Surrogate-model predictions for real and hypothetical materials (not calculations)

formula  symmetry  method  density of states at the Fermi energy [per eV per atom]
VMnRuPt  Pmmn, #59  ML-DFT-r2SCAN  0.74
Zr$_{2}$Zn$_{7}$Ga$_{2}$Mo$_{2}$  Cm, #8  ML-DFT-r2SCAN  0.320
Mg$_{3}$Zn$_{3}$Au$_{5}$  P6$_{3}$mc, #186  ML-DFT-r2SCAN  0.261
TaNb2Ir  Ama2  ML-DFT-r2SCAN  0.436